| compound | symmetry | theory | distance to the next conduction band of its spin [eV] |
|---|---|---|---|
| C12H16Br4CuIn2 | P-1, no. 2 | ML-r2SCAN+rVV10 | 1.16 |
| Ba2MnN3 | Cmce, no. 64 | ML-r²SCAN | 0.03 |
| Ba7Ca2Na3Cr2O20 | C2/m | ML-r2SCAN+U | 0.11 |
| Mg2O9VZnZr2 | C2/m, no. 12 | ML-r2SCAN+U | 0.07 |